Si0.125Ge0.875/Si0.375Ge0.59375Sn0.03125 on GaAs(001) / ML-HSE06 + spin-orbit coupling (remark: this method failed a lab check) / electron barrier from the first layer into the second -0.13 eV
Al0.9375Ga0.0625As0.875P0.125/GaAs heterojunction on a (001) GaAs substrate / ML-HSE06 + spin-orbit coupling (remark: this method failed a lab check) / electron barrier from the first layer into the second -0.06 eV
CdSe/Al0.3125Ga0.6875As on InP(001) / ML-HSE06 + spin-orbit coupling (remark: this method failed a lab check) / electron barrier from the first layer into the second 0.61 eV
Al0.9375In0.0625As/GaP heterojunction on a (110) Ge substrate / ML-HSE06 + spin-orbit coupling (remark: this method failed a lab check) / electron barrier from the first layer into the second 0.02 eV
In0.3125Ga0.6875P/Si0.3125Ge0.6875 on In0.125Al0.875As(110) / ML-HSE06 + spin-orbit coupling (remark: this method failed a lab check) / electron barrier from the first layer into the second -0.27 eV
Al0.625Ga0.375As/In0.0625Al0.3125Ga0.625As0.5P0.5 on GaAs(001) / ML-HSE06 + spin-orbit coupling (remark: this method failed a lab check) / electron barrier from the first layer into the second -0.05 eV
GaAs/Ga0.8125Al0.1875As heterojunction on a (110) GaP substrate / ML-HSE06 + spin-orbit coupling (remark: this method failed a lab check) / electron barrier from the first layer into the second 0.01 eV
In0.375Al0.1875Ga0.4375As/MgS0.5625Se0.125Te0.3125 heterojunction on a (001) AlSb substrate / ML-HSE06 + spin-orbit coupling (remark: this method failed a lab check) / electron barrier from the first layer into the second 1.16 eV
In0.9375Ga0.0625As0.3125P0.6875/GaSb0.25As0.75 heterojunction on a (110) Ge substrate / ML-HSE06 + spin-orbit coupling (remark: this method failed a lab check) / electron barrier from the first layer into the second 0.28 eV
Ge0.6875Si0.3125/ZnTe0.4375Se0.5625 heterojunction on a (001) Si0.5625Ge0.4375 substrate / ML-HSE06 + spin-orbit coupling (remark: this method failed a lab check) / electron barrier from the first layer into the second 0.23 eV
In0.0625Ga0.9375P0.125Sb0.875/Mg0.8125Cd0.1875Se heterojunction on a (110) InP substrate / ML-HSE06 + spin-orbit coupling (remark: this method failed a lab check) / electron barrier from the first layer into the second 0.03 eV
Ga0.6875Al0.3125As/Ga0.875Al0.125As heterojunction on a (001) GaAs substrate / ML-HSE06 + spin-orbit coupling (remark: this method failed a lab check) / electron barrier from the first layer into the second -0.17 eV
InP/Hg0.4375Mg0.5625Se on InP(110) / ML-HSE06 + spin-orbit coupling (remark: this method failed a lab check) / electron barrier from the first layer into the second -0.22 eV
AlP/In0.0625Ga0.9375As0.4375P0.5625 heterojunction on a (001) GaAs substrate / ML-HSE06 + spin-orbit coupling (remark: this method failed a lab check) / electron barrier from the first layer into the second 0.55 eV
MgSe0.125S0.875/AlSb0.75As0.25 heterojunction on a (001) GaSb substrate / ML-HSE06 + spin-orbit coupling (remark: this method failed a lab check) / electron barrier from the first layer into the second 0.13 eV
In0.0625Ga0.9375P0.75Sb0.25/Al0.5In0.5P heterojunction on a (001) GaAs substrate / ML-HSE06 + spin-orbit coupling (remark: this method failed a lab check) / electron barrier from the first layer into the second -0.17 eV
Ga0.8125In0.1875As/InAs heterojunction on a (001) In0.125Al0.875As substrate / ML-HSE06 + spin-orbit coupling (remark: this method failed a lab check) / electron barrier from the first layer into the second -0.36 eV
Cd0.625Mg0.375S0.1875Se0.8125/Zn0.6875Mg0.3125S0.75Te0.25 heterojunction on a (001) InAs substrate / ML-HSE06 + spin-orbit coupling (remark: this method failed a lab check) / electron barrier from the first layer into the second 0.38 eV
GaSb/AlSb0.625As0.375 heterojunction on a (001) GaSb substrate / ML-HSE06 + spin-orbit coupling (remark: this method failed a lab check) / electron barrier from the first layer into the second 0.18 eV
AlP0.1875As0.8125/In0.1875Al0.375Ga0.4375P heterojunction on a (001) GaAs substrate / ML-HSE06 + spin-orbit coupling (remark: this method failed a lab check) / electron barrier from the first layer into the second 0.03 eV
Ga0.75In0.25As/Al0.6875In0.3125As heterojunction on a (001) GaAs substrate / ML-HSE06 + spin-orbit coupling (remark: this method failed a lab check) / electron barrier from the first layer into the second 0.46 eV
Si/Ge0.25Si0.75 heterojunction on a (001) Ge substrate / ML-HSE06 + spin-orbit coupling (remark: this method failed a lab check) / electron barrier from the first layer into the second 0.20 eV
In0.125Ga0.875P/Al0.6875Ga0.3125As0.4375P0.5625 on AlP(001) / ML-HSE06 + spin-orbit coupling (remark: this method failed a lab check) / electron barrier from the first layer into the second -0.34 eV
In0.5625Ga0.4375As0.0625Sb0.9375/AlAs heterojunction on a (001) AlAs0.375Sb0.625 substrate / ML-HSE06 + spin-orbit coupling (remark: this method failed a lab check) / electron barrier from the first layer into the second 0.02 eV
Ga0.375In0.625As/In0.4375Al0.1875Ga0.375As0.9375Sb0.0625 heterojunction on a (001) InP substrate / ML-HSE06 + spin-orbit coupling (remark: this method failed a lab check) / electron barrier from the first layer into the second 0.27 eV
In0.4375Al0.5625As0.1875Sb0.8125/InAs on GaSb(001) / ML-HSE06 + spin-orbit coupling (remark: this method failed a lab check) / electron barrier from the first layer into the second -1.21 eV
In0.3125Ga0.6875As/GaAs on InP(001) / ML-HSE06 + spin-orbit coupling (remark: this method failed a lab check) / electron barrier from the first layer into the second 0.20 eV
Ga0.8125Al0.1875N/In0.125Al0.3125Ga0.5625N heterojunction on a (0001) AlN substrate / ML-HSE06 + spin-orbit coupling (remark: this method failed a lab check) / electron barrier from the first layer into the second -0.30 eV
Al0.6875Ga0.3125P0.8125Sb0.1875/In0.375Al0.375Ga0.25P heterojunction on a (001) GaAs substrate / ML-HSE06 + spin-orbit coupling (remark: this method failed a lab check) / electron barrier from the first layer into the second 0.18 eV
Ga0.8125In0.1875Sb/AlAs heterojunction on a (001) GaAs substrate / ML-HSE06 + spin-orbit coupling (remark: this method failed a lab check) / electron barrier from the first layer into the second 0.06 eV
CdSe0.75S0.25/InAs heterojunction on a (001) InAs substrate / ML-HSE06 + spin-orbit coupling (remark: this method failed a lab check) / electron barrier from the first layer into the second -0.31 eV
In0.375Al0.625P0.9375Sb0.0625/InSb on In0.3125Ga0.6875As(110) / ML-HSE06 + spin-orbit coupling (remark: this method failed a lab check) / electron barrier from the first layer into the second -0.46 eV